Surrogate-model predictions

hexagonal ScAl$_{3}$C$_{3}$(0001) on top of cubic CaO(100) | ML-r²SCAN+rVV10 | work of separation W$_{sep}$ 1.47 J/m^2
L10 MnPt(001) on top of zinc-blende ZnTe(100) | ML-r²SCAN+rVV10 (remark: this method failed a lab check: work of separation) | work of separation W$_{sep}$ 1.6 J/m^2
tetragonal TiAl$_{3}$(112) on top of B2 PrMg(110) | ML-r²SCAN+rVV10 | work of separation W$_{sep}$ 2.15 J/m^2
Ru(0001)–KCl(001) (rock salt type) interface | ML-r²SCAN+rVV10 (remark: this method failed a lab check: a work of adhesion's change between two substrates) | work of separation W$_{sep}$ 0.49 J/m^2